Machine-learning estimates, not calculations

P4/mmm TaRu(101) on P63/mmc Ti(0001) / surrogate r²SCAN+rVV10 / work of separation: 4.7 J/m²
YbHg (111) on Au (111) / surrogate r²SCAN+rVV10 / work of separation: 2.3 J/m²
TlSbTe2 (0001) on BP (110) / surrogate r²SCAN+rVV10 / work of separation: 0.5 J/m²
HfSiS (001) on V3Sb (111) / surrogate r²SCAN+rVV10 / work of separation: 1.8 J/m²
Cmcm Hf3AlN(001) on Cmc21 Ag5SbS4(110) / surrogate r²SCAN+rVV10 (remark: this method failed a lab check: work of separation) / work of separation: 2.5 J/m²
Pm-3m ScPt3(111) on Pm-3m FeCo(110) / surrogate r²SCAN+rVV10 / work of separation: 3.8 J/m²
Ca2ZnN2 (110) on YOF (0001) / surrogate r²SCAN+rVV10 / work of separation: 0.6 J/m²
Y2C (0001) on ZnSnP2 (101) / surrogate r²SCAN+rVV10 (remark: this method failed a lab check: work of separation) / work of separation: 2.3 J/m²
cubic CsPbBr3 (110) on LiZnN (100) / surrogate r²SCAN+rVV10 / work of separation: 0.5 J/m²
ZrTe3 (001) on Ba2PbO4 (001) / surrogate r²SCAN+rVV10 (remark: this method failed a lab check: work of separation) / work of separation: 0.4 J/m²
Na (110) on V3Si (100) / surrogate r²SCAN+rVV10 / work of separation: 1.4 J/m²
Co(0001) on RhSi(001) (FeSi structure) / surrogate r²SCAN+rVV10 (remark: this method has passed no lab check, and failed one on pairs that react) / work of separation: 3.4 J/m²
PtSi (101) on Zr5Al3C (10-10) / surrogate r²SCAN+rVV10 / work of separation: 3.5 J/m²
RuAl (100) on PdCoO2 (01-12) / surrogate r²SCAN+rVV10 / work of separation: 3.1 J/m²
Pm-3m Pd3Sn(110) on Im-3m Fe(100) / surrogate r²SCAN+rVV10 / work of separation: 3.5 J/m²
Fd-3m LiGa(110) on Fm-3m CaF2(110) / surrogate r²SCAN+rVV10 (remark: this method failed a lab check: work of separation) / work of separation: 0.8 J/m²
I-42d CuGaS2(110) on C2/m Zn2V2O7(110) / surrogate r²SCAN+rVV10 / work of separation: 0.6 J/m²
TaGe2 (10-10) on RuSi (100) / surrogate r²SCAN+rVV10 (remark: this method failed a lab check: work of separation) / work of separation: 3.4 J/m²
K2PtCl6 (100) on SiO2 (100) (I-42d) / surrogate r²SCAN+rVV10 / work of separation: 0.6 J/m²
NiB (010) on Cu2CdSnTe4 (101) / surrogate r²SCAN+rVV10 (remark: this method failed a lab check: work of separation) / work of separation: 1.4 J/m²
Nb4N5 (100) on Nb2B3 (010) / surrogate r²SCAN+rVV10 / work of separation: 3 J/m²
CaAg (010) on Ni3S2 (01-12) / surrogate r²SCAN+rVV10 / work of separation: 2.2 J/m²
SrZnO2 (001) on ε-GaSe (0001) / surrogate r²SCAN+rVV10 / work of separation: 0.4 J/m²
PtSb (10-10) on BaO2 (001) / surrogate r²SCAN+rVV10 (remark: this method failed a lab check: work of separation) / work of separation: 0.4 J/m²
Ag3Sn (100) on V2AlC (0001) / surrogate r²SCAN+rVV10 / work of separation: 3.5 J/m²
HfH2 (112) on TiNiSn (110) / surrogate r²SCAN+rVV10 (remark: this method failed a lab check: work of separation) / work of separation: 2.5 J/m²
Fm-3m TiN(100) on P63/mmc PtSn(10-11) / surrogate r²SCAN+rVV10 / work of separation: 2 J/m²
Mo2C (101) on ZnV2O6 (10-1) / surrogate r²SCAN+rVV10 (remark: this method failed a lab check: work of separation) / work of separation: 2.1 J/m²
Ni3Si (100) on MoO3 (100) / surrogate r²SCAN+rVV10 (remark: this method failed a lab check: work of separation) / work of separation: 1.7 J/m²
NiSb (0001) on Ag3Sn (100) / surrogate r²SCAN+rVV10 / work of separation: 2.3 J/m²
ScPO4 (110) on LaBO3 (011) / surrogate r²SCAN+rVV10 / work of separation: 0.6 J/m²
Yb (111) on Ca3AsN (110) / surrogate r²SCAN+rVV10 (remark: this method failed a lab check: work of separation) / work of separation: 1.1 J/m²